Machine-learning estimates for possibly hypothetical materials

crystal & space group & system & theory & remark & transition level above valence band (0/-1) [eV] \\
\hline
Cu$_2$In$_2$SeS$_3$ & C2 & Mg$_{\mathrm{In}}$ & ML-HSE & further charges may be stable & 0.05 \\